{"compound": "K2Na3PuCd2SbO9", "space_group": "#15", "method": "ML-r2SCAN+U", "remark": "without LO-TO splitting", "highest-frequency Γ mode without LO–TO splitting [cm-1]": 606}
{"compound": "MoCoB8", "space_group": "#14", "method": "ML-DFT-r2SCAN", "formation energy [eV atom⁻¹]": -0.2}
{"compound": "RbI(100)/BaAgSb(0001) interface", "method": "ML-r2SCAN+rVV10", "remark": "this method failed a lab check", "work of separation (WoS) [J/m^2]": 0.4}
{"compound": "Ba8Ho3HfNi4O24", "space_group": "Cm", "system": "neutral O vacancy, O-rich", "method": "ML-DFT-r2SCAN", "ΔEf [eV]": 0.2}
{"compound": "amorphous C86H14 at 2.717 g/cm³", "method": "ML-r2SCAN+rVV10", "remark": "a learned potential made the glass", "energy of formation from the elements [eV atom⁻¹]": 0.5}
{"compound": "Pb2UF8", "space_group": "#139", "method": "ML-DFT-HSE06", "predicted bandgap energy [eV]": 3.6}
{"compound": "amorphous Hf–Zr–Sr–O (21.6 at.% Hf, 7.8 at.% Zr, 6 at.% Sr and 64.7 at.% O)", "method": "ML-r2SCAN+rVV10", "remark": "a learned potential made the glass", "modulus of elasticity in tension [GPa]": 122}
{"compound": "La8Gd8Sc4Ga4O35", "space_group": "#2", "method": "ML-DFT-r2SCAN", "predicted bandgap energy [eV]": 2.7}
{"compound": "SrZrGe2Sb4", "space_group": "Pmm2", "method": "ML-r2SCAN+rVV10", "remark": "without LO-TO splitting", "highest-frequency Γ mode without LO–TO splitting [cm-1]": 228}
{"compound": "C26H28N6", "space_group": "#2", "method": "ML-r2SCAN+rVV10", "effective mass (holes) [m_e]": 8}
{"compound": "Rb3PdGa3O8", "space_group": "#166", "method": "ML-DFT-r2SCAN", "effective mass (holes) [m_e]": 2.6}
{"compound": "Gd2BiO2(001) contact on SiGe(110)", "method": "ML-r2SCAN+rVV10 with HSE06 band edges", "remark": "this method failed a lab check; 4f levels left out", "barrier height ΦBn [eV]": 0.9}
{"compound": "Th(111) contact on Ba3P2O8(0001)", "method": "ML-r2SCAN+rVV10 with HSE06 band edges", "remark": "this method failed a lab check", "barrier height ΦBn [eV]": 2.2}
{"compound": "Ni2B on top of 3C-SiC(001)", "method": "ML-r2SCAN with HSE06 band edges", "remark": "this method failed a lab check", "barrier height ΦBn [eV]": 0.6}
{"compound": "a-SiO2/a-HfO2 heterostructure with a ternary oxide interlayer of 75 cation% Mg and 25 cation% Mo", "method": "ML-DFT-r2SCAN", "remark": "a learned potential made the glass; this method failed a lab check; the HfO2 is largely crystalline", "threshold-voltage change (ΔVTH) [V]": -0.28}
{"compound": "Pd3Sn", "space_group": "#194", "system": "(10-11) slab", "method": "ML-r2SCAN+rVV10", "WF [eV]": 4.6}
{"compound": "Ti", "space_group": "#194", "system": "dilute Ge solute", "method": "ML-DFT-r2SCAN", "enthalpy of solution from the pure element [eV]": -1.4}
{"compound": "Pb2TeO6", "space_group": "#149", "method": "ML-r2SCAN+rVV10", "predicted bandgap energy [eV]": 1.8}
{"compound": "Ti6CuAu2", "space_group": "#69", "system": "(100) slab", "method": "ML-DFT-PBEsol", "WF [eV]": 4.0}
{"compound": "SrYAuS3", "space_group": "#63", "method": "an ML model of an optimally tuned hybrid with spin-orbit coupling", "predicted bandgap energy [eV]": 2.9}
{"compound": "PrYO3", "space_group": "C2", "method": "ML-DFT-HSE06", "high-frequency dielectric constant": 3.7}
{"compound": "K0.5Na0.5TaO3/SrTiO3 heterojunction on PbSnO3(001)", "method": "an ML model of a dielectric-dependent hybrid + SOC", "remark": "this method failed a lab check", "conduction band lineup (SrTiO3 measured from K0.5Na0.5TaO3) [eV]": -0.1}
{"compound": "a-GeO1.22N0.52/GaN", "method": "ML-r2SCAN with hybrid band edges", "remark": "a learned potential made the glass; this method failed a lab check", "conduction band lineup (Ge1O1.22N0.52 measured from GaN) [eV]": 0.7}
{"compound": "ScMn11ZnN10", "space_group": "#129", "system": "N vacancy migration, path: the easiest", "method": "ML-r2SCAN on a learned potential's paths", "migration barrier [eV]": 1.6}